| crystal | symmetry | system | functional | remark | (0/+) donor level above the valence band [eV] |
|---|---|---|---|---|---|
| Al₂(CN₂)₃ | R3̄c | substitutional vanadium impurity at the Al site | ML-r2SCAN with HSE06 band edges | further charges may be stable | 1.16 |
| NH₄CH₂NS₂ | Cc | N self-interstitial | ML-r2SCAN with HSE06 band edges | further charges may be stable | 1.13 |
| NaLiCN₂ | P4/nmm | C self-interstitial | ML-DD-RSH-CAM | further charges may be stable | 3.57 |
| GaAs | F4̄3m | substitutional Sn impurity at the As site | ML-DD-RSH-CAM | further charges may be stable | 0.07 |
| Na₂O₂ | P6₃/mmc | interstitial H atom | ML-HSE06 | further charges may be stable | 0.33 |
| Ba₂Y(CO₃)₂F₃ | Pbcn | substitutional Zr impurity at the Y site | ML-r2SCAN with HSE06 band edges | further charges may be stable | 5.31 |
| HfSe₂ | P3̄m1 | substitutional Ta impurity at the Hf site | ML-HSE06 | further charges may be stable | 0.76 |
| Zr₂SnO₅ | P4/mmm | substitutional N impurity at the O site | ML-r2SCAN with HSE06 band edges | further charges may be stable | 0.24 |
| Li2Pt(IO3)6 | P3 | interstitial H | ML-HSE06 | further charges may be stable | 2.36 |
| Sr7Zr(BO3)6 | R-3 | interstitial O | ML-HSE06 | further charges may be stable | 0.55 |
| BiSbO4 | P21/m | interstitial O | ML-r2SCAN with HSE06 band edges | further charges may be stable | 1.30 |
| AuAlCl₄ | P4̄2c | Cl vacancy | ML-r2SCAN with HSE06 band edges | further charges may be stable | 1.35 |